# ML estimates for real and hypothetical materials (not calculations)

Task: estimate the ML-r²SCAN+rVV10 result for amorphous Sb51Ga13Si5S31 (remark: a learned potential made the glass).
Answer: elastic modulus 33 GPa

Task: estimate the ML-r²SCAN+rVV10 result for Se-Ag glass (38 at.% Ag, balance Se) (remark: a learned potential made the glass).
Answer: elastic modulus 32 GPa

Q: What does ML-r²SCAN+rVV10 give for amorphous H30Ag29Te27Se14 (remark: a learned potential made the glass)?
A: The elastic modulus is 32 GPa.

Q: What does ML-r²SCAN+rVV10 give for niobium lanthanum silicon oxide glass (La/(Nb+La+Si) = 0.39, Si/(Nb+La+Si) = 0.1) (remark: a learned potential made the glass)?
A: The elastic modulus is 75 GPa.

Task: estimate the ML-r²SCAN+rVV10 result for Si0.609N0.391:H glass (54 at.% H, mass density 1.639 g cm⁻³) (remark: a learned potential made the glass).
Answer: elastic modulus 33 GPa

Q: What does ML-r²SCAN+rVV10 give for KAlON glass (56.3 at.% K, 7.7 at.% Al, 28.8 at.% O and 7.2 at.% N) (remark: a learned potential made the glass)?
A: The elastic modulus is 24 GPa.

Task: estimate the ML-r²SCAN+rVV10 result for aluminum hafnium oxide glass (Hf/(Al+Hf) = 0.34) (remark: a learned potential made the glass).
Answer: elastic modulus 156 GPa

Task: estimate the ML-DFT (r2SCAN) result for non-crystalline Fe-B-Ta (13 at.% B and 6 at.% Ta, balance Fe) (remark: a learned potential made the glass; the modulus is about 15% above a fully relaxed glass's).
Answer: elastic modulus 160 GPa

Task: estimate the ML-r²SCAN+rVV10 result for HfSrON glass (35.8 at.% Hf, 1.5 at.% Sr, 42 at.% O and 20.7 at.% N) (remark: a learned potential made the glass).
Answer: elastic modulus 156 GPa

Q: What does ML-r²SCAN+rVV10 give for amorphous Zr84P16 oxide (remark: a learned potential made the glass)?
A: The elastic modulus is 118 GPa.

Task: estimate the ML-r²SCAN+rVV10 result for barium zirconium titanium oxide glass (Ba0.77Zr0.13Ti0.1O1.23) (remark: a learned potential made the glass).
Answer: elastic modulus 45 GPa

Q: What does ML-r²SCAN+rVV10 give for NbWON glass (31.8 at.% Nb, 1.7 at.% W, 30.6 at.% O and 35.9 at.% N) (remark: a learned potential made the glass)?
A: The elastic modulus is 124 GPa.

Q: What does ML-r²SCAN+rVV10 give for titanium tantalum zinc oxide glass (Ta/(Ti+Ta+Zn) = 0.16, Zn/(Ti+Ta+Zn) = 0.16) (remark: a learned potential made the glass)?
A: The elastic modulus is 113 GPa.

Q: What does ML-r²SCAN+rVV10 give for tantalum silicon hafnium oxide glass (Si/(Ta+Si+Hf) = 0.24, Hf/(Ta+Si+Hf) = 0.09) (remark: a learned potential made the glass)?
A: The elastic modulus is 85 GPa.

Q: What does ML-r²SCAN+rVV10 give for strontium phosphorus barium oxide glass (Sr0.91P0.05Ba0.04O1.075) (remark: a learned potential made the glass)?
A: The elastic modulus is 51 GPa.

Task: estimate the ML-r²SCAN+rVV10 result for indium silicon oxide glass (Si/(In+Si) = 0.33) (remark: a learned potential made the glass).
Answer: elastic modulus 93 GPa